## Pnma BaH2(100) on Fm-3m RbBr(100)
ML-r²SCAN+rVV10 results
remark: this method failed a lab check
work of separation: 0.3 J/m2

## I-42d AgGaS2(110) on Pmn21 Ag3AsS4(010)
ML-r²SCAN+rVV10 results
remark: this method failed a lab check
work of separation: 0.5 J/m2

## monoclinic ZrO2(11-1) with a cubic LiCl(100) overlayer, lattice match 2
ML-r²SCAN+rVV10 results
remark: this method failed a lab check
work of separation: 0.6 J/m2

## orthorhombic Zn2SnO4(001) [spinel (100)] with a tetragonal Ba2OTe(001) overlayer
ML-r²SCAN+rVV10 results
remark: this method failed a lab check
work of separation: 1.0 J/m2

## M'-GdTaO4(010) with a β-PbF2(111) overlayer, lattice match 2
ML-r²SCAN+rVV10 results
remark: this method failed a lab check
work of separation: 0.9 J/m2

## tetragonal BaZrN2(001) with a cubic Ca(110) overlayer
ML-r²SCAN+rVV10 results
remark: this method failed a lab check
work of separation: 0.9 J/m2

## anti-bixbyite Mg3P2(110) with a cubic ZrIr3(110) overlayer
ML-r²SCAN+rVV10 results
remark: this method failed a lab check
work of separation: 3.4 J/m2

## hexagonal ZrB2(11-20) with a hexagonal C(0001) overlayer, lattice match 3
ML-r²SCAN+rVV10 results
remark: this method failed a lab check
work of separation: 0.6 J/m2

## P-3m1 Ag2F(10-10) on I4/mcm Ta2Si(101), fit 2
ML-r²SCAN+rVV10 results
remark: this method failed a lab check
work of separation: 3.3 J/m2

## tetragonal ZnSnP2(100) with a fcc Al(110) overlayer
ML-r²SCAN+rVV10 results
remark: this method failed a lab check
work of separation: 1.3 J/m2

## hexagonal HfB2(11-20) with a C15 ZrW2(100) overlayer, lattice match 4
ML-r²SCAN+rVV10 results
remark: this method failed a lab check
work of separation: 5.5 J/m2

## hexagonal NbN(10-11) with a delafossite PtCoO2(0001) overlayer
ML-r²SCAN+rVV10 results
remark: this method failed a lab check
work of separation: 6.2 J/m2

## monoclinic MoO2(10-1) with a cubic LaB6(111) overlayer
ML-r²SCAN+rVV10 results
remark: this method failed a lab check
work of separation: 1.6 J/m2

## tetragonal Ti5Se4(110) with an orthorhombic GeF2(011) overlayer
ML-r²SCAN+rVV10 results
remark: this method failed a lab check
work of separation: 0.8 J/m2

## F-43m GaP(110) on Fd-3m ZnCr2O4(100)
ML-r²SCAN+rVV10 results
remark: this method failed a lab check
work of separation: 1.7 J/m2

## Pm-3m TmMg(100) on Pnma Sb2S3(101)
ML-r²SCAN+rVV10 results
remark: this method failed a lab check
work of separation: 4.1 J/m2